Output of a DFT surrogate for possibly hypothetical materials (not simulated directly):

With ML-r²SCAN+rVV10 shifted to the HSE06 gap, we obtain for C$_{7}$H$_{8}$Br$_{3}$N (P2$_{1}$/c) a coefficient of direct absorption for 589 nm light of 0.0 per μm.

With ML-r²SCAN+U+rVV10 shifted to the HSE06 gap, we obtain for RbSrNpCl$_{6}$ (P312) a coefficient of direct absorption for 589 nm light of 0.0 per μm.

With ML-r²SCAN shifted to the HSE06 gap, we obtain for RbKSnF6 (P312) a coefficient of direct absorption for 589 nm light of 0.0 per μm.

Calculations on Sr$_{9}$H$_{16}$ClPO$_{5}$ (P$\bar{1}$) with ML-r²SCAN+rVV10 shifted to the HSE06 gap yield a coefficient of direct absorption for 589 nm light of 0.0 per μm.

With ML-r²SCAN shifted to the HSE06 gap, we obtain for YAlCO (P2$_{1}$) a coefficient of direct absorption for 589 nm light of 0.0 per μm.

With ML-r²SCAN shifted to the HSE06 gap with spin–orbit coupling, we obtain for Cs$_{2}$Cu$_{2}$SiO$_{4}$ (Cmcm) a coefficient of direct absorption for 589 nm light of 0.0 per μm.

Calculations on SrSi$_{2}$O$_{5}$ (Pnma) with ML-r²SCAN shifted to the HSE06 gap yield a coefficient of direct absorption for 589 nm light of 0.0 per μm.

Calculations on AgRhW$_{2}$O$_{8}$ (P$\bar{3}$m1) with ML-r²SCAN shifted to the HSE06 gap yield a coefficient of direct absorption for 589 nm light of 0.0 per μm.

With ML-r²SCAN shifted to the HSE06 gap, we obtain for Li$_{6}$NBr$_{3}$ (Ibca) a coefficient of direct absorption for 589 nm light of 0.0 per μm.

Calculations on Ac$_{2}$CBr$_{2}$ (P$\bar{3}$m1) with ML-r²SCAN+rVV10 shifted to the HSE06 gap yield a coefficient of direct absorption for 589 nm light of 13.3 per μm.

Calculations on Rb$_{2}$SrPaTe$_{4}$ (P2/m) with ML-r²SCAN+rVV10 shifted to the HSE06 gap yield a coefficient of direct absorption for 589 nm light of 0.1 per μm.

Calculations on Si3H12N12O2 (P-1) with ML-r²SCAN+rVV10 shifted to the HSE06 gap yield a coefficient of direct absorption for 589 nm light of 0.0 per μm.

With ML-r²SCAN+rVV10 shifted to the HSE06 gap, we obtain for Ag$_{2}$YSbTe$_{4}$ (R$\bar{3}$m) a coefficient of direct absorption for 589 nm light of 50.2 per μm.

Calculations on PdVCl$_{6}$ (P$\bar{1}$) with ML-r²SCAN+U shifted to the HSE06 gap yield a coefficient of direct absorption for 589 nm light of 4.2 per μm.

With ML-r²SCAN+rVV10 shifted to the HSE06 gap, we obtain for Tl$_{2}$SiTe$_{4}$ (P2$_{1}$/c) a coefficient of direct absorption for 589 nm light of 12.2 per μm.

With ML-r²SCAN+U shifted to the HSE06 gap, we obtain for alpha-manganese(IV) fluoride a coefficient of direct absorption for 589 nm light of 0.0 per μm.

Calculations on Rb$_{4}$AuIBr$_{2}$ (P2/m) with ML-r²SCAN+rVV10 shifted to the HSE06 gap yield a coefficient of direct absorption for 589 nm light of 0.0 per μm.

Calculations on SrCu(TeO$_{3}$)$_{2}$ (C2/c) with ML-r²SCAN shifted to the HSE06 gap yield a coefficient of direct absorption for 589 nm light of 0.0 per μm.

With ML-r²SCAN shifted to the HSE06 gap, we obtain for K$_{2}$NaAlO$_{3}$ (Cmme) a coefficient of direct absorption for 589 nm light of 0.0 per μm.

Calculations on Ba3WO6 (P21/c) with ML-r²SCAN+U shifted to the HSE06 gap yield a coefficient of direct absorption for 589 nm light of 0.0 per μm.

With ML-r²SCAN+U shifted to the HSE06 gap, we obtain for Sr$_{2}$Sc$_{2}$Fe$_{3}$H$_{2}$O$_{10}$ (Pmm2) a coefficient of direct absorption for 589 nm light of 0.1 per μm.

Calculations on LiGaTeO (P1) with ML-r²SCAN+rVV10 shifted to the HSE06 gap yield a coefficient of direct absorption for 589 nm light of 0.0 per μm.

With ML-r²SCAN+U shifted to the HSE06 gap, we obtain for Ba$_{2}$CrTaO$_{6}$ (Fm$\bar{3}$m) a coefficient of direct absorption for 589 nm light of 0.0 per μm.

With ML-r²SCAN shifted to the HSE06 gap, we obtain for InAlF$_{6}$ (R$\bar{3}$m) a coefficient of direct absorption for 589 nm light of 0.0 per μm.

With ML-r²SCAN shifted to the HSE06 gap, we obtain for Be$_{4}$AlC$_{2}$HS (P6$_{3}$mc) a coefficient of direct absorption for 589 nm light of 0.0 per μm.

With ML-r²SCAN+U shifted to the HSE06 gap, we obtain for K$_{4}$ZnMnV$_{4}$O$_{14}$ (P$\bar{4}$) a coefficient of direct absorption for 589 nm light of 0.0 per μm.

Calculations on Pt3GeSe5 (Pnma) with ML-r²SCAN+rVV10 shifted to the HSE06 gap yield a coefficient of direct absorption for 589 nm light of 25.8 per μm.

With ML-r²SCAN shifted to the HSE06 gap, we obtain for MgHg(SeO$_{4}$)$_{2}$ (C2/m) a coefficient of direct absorption for 589 nm light of 0.0 per μm.

With ML-r²SCAN shifted to the HSE06 gap, we obtain for Ba$_{2}$CeO$_{4}$ (Pbam) a coefficient of direct absorption for 589 nm light of 0.0 per μm.

Calculations on NaGaTe2 (C2/c, no. 15) with ML-r²SCAN+rVV10 shifted to the HSE06 gap yield a coefficient of direct absorption for 589 nm light of 0.3 per μm.

With ML-r²SCAN+rVV10 shifted to the HSE06 gap, we obtain for AlSiS3 (P-31m) a coefficient of direct absorption for 589 nm light of 0.0 per μm.

Calculations on ScAgSnS$_{3}$ (Cmcm) with ML-r²SCAN shifted to the HSE06 gap yield a coefficient of direct absorption for 589 nm light of 0.9 per μm.